Surrogate-model predictions

α-Al2O3 (R-3c), N on O's site next to P on Al's site
functional: surrogate HSE06
remark: shallow levels aren't counted
transition level above valence band (+1/-1): 5.51 eV

orthorhombic Si2N2O, Cl on N's site next to F on O's site
functional: ML-estimated HSE06
remark: shallow levels aren't counted
ε(+3/+1) − E_V: 2.27 eV

wurtzite GaN, -1 state of Re substituting Ga and migrating via a Ga vacancy
functional: surrogate HSE06
hopping barrier for long-range diffusion: 2.82 eV

monoclinic HfO2 (P21/c), Br on the O sublattice next to Ta occupying one Hf site
functional: ML-predicted HSE06
remark: shallow levels aren't counted
transition level below conduction band (+4/+2): 5.14 eV

m-ZrO2, N substituting for O paired with O at an interstitial site at nearest-neighbour distance
functional: estimated HSE06
association energy for N_O(+3) + O_i(0) → N_O–O_i(+3): 2.82 eV

CuAu-I ordered InGaAs2 (P-4m2), F on As's site next to Sn on Ga's site, an ordered alloy
functional: estimated HSE06
remark: shallow levels aren't counted
+1/0 level below the conduction band minimum: 0 eV

ZrSiO4 (I41/amd), vacancy-mediated S diffusion, zircon-type, on O's site, paired with a vacancy of O, charge +2
functional: ML-estimated r2SCAN
migration barrier: 2.39 eV

4H-SiC, nearest-neighbour configuration of an interstitial O atom and a single Be interstitial
functional: estimated HSE06
binding energy of the pair in charge state -2: 0.86 eV

c-Si, Se_Si substitution next to a Fe atom at an interstitial site
functional: ML-estimated HSE06
binding energy of the complex formed via Se_Si(0) + Fe_i(0) → Se_Si–Fe_i(0): 0.57 eV

BAs, substitutional Ni on the B sublattice diffusing with a B vacancy [+2], zinc-blende
functional: ML-estimated r2SCAN
migration energy: 3.71 eV

alpha-SnO, Mn interstitial and a single F atom replacing O on neighbouring sites
functional: ML-estimated HSE06
binding energy of the +3 complex: -0.44 eV

bixbyite Sc2O3, -4 state of the Ca_Sc–V_Sc complex
functional: ML-estimated r2SCAN
activation energy for migration: 2.61 eV

wurtzite AlN, Fe_Al-Ta_Al complex
functional: ML-estimated HSE06
remark: shallow levels aren't counted
ε(+2/+1) measured down from the conduction band edge: 3.6 eV

rutile SnO2, nearest-neighbour configuration of W at a site normally held by Sn and As substituting for O
functional: estimated HSE06
binding energy of the 0 complex: 1.26 eV

β-Ga2O3, Ti_Ga-Be_i pair
functional: surrogate HSE06
binding energy evaluated at the host's own trapped hole's level: -0.76 eV

zinc-blende SiGe (F-43m), C in place of one Ge atom next to a F_i interstitial, an ordered alloy
functional: ML-HSE06
remark: shallow levels aren't counted
E(+1/-1) − E_VBM: 0.53 eV

bixbyite In2O3 (Ia-3), Nb on In's site next to interstitial H
functional: ML-predicted HSE06
neutral-state association energy: -0.47 eV

alpha-quartz SiO2 (P3221), one Sc atom in place of a host Si atom directly beside P occupying one Si site
functional: ML-predicted HSE06
binding energy for all-neutral constituents: 6.52 eV

β-silicon nitride (P63/m, No. 176), substitutional Ge impurity at the Si site next to a vanadium interstitial defect
functional: surrogate HSE06
remark: shallow levels aren't counted
charge-state transition level (-/2-) referenced to the VBM: 5.15 eV

hexagonal BN, nearest-neighbor pair of Sr replacing a B atom and a F atom occupying a N site
functional: ML-predicted HSE06
binding energy of the -1 complex: 3.73 eV

wurtzite BeO, C at an O site next to an extra, interstitial Na atom
functional: surrogate HSE06
remark: shallow levels aren't counted
+4/+3 thermodynamic level (from VBM): 0.93 eV

rutile TiO2, O_Ti-P_O pair
functional: ML-predicted HSE06
stabilization energy of the pair in O_Ti(-2) + P_O(-1) → O_Ti–P_O(-3): 1.77 eV

zinc-blende ZnS, Be_Zn-Zn_i complex
functional: ML-predicted HSE06
binding energy (positive if they attract) (Be_Zn(0) + Zn_i(0) → Be_Zn–Zn_i(0)): 0.7 eV

diamond (C), substitutional Ca on the C sublattice beside Be in place of one C atom
functional: ML-predicted HSE06
remark: shallow levels aren't counted
ε(+1/0) referenced to the valence band edge: 1.64 eV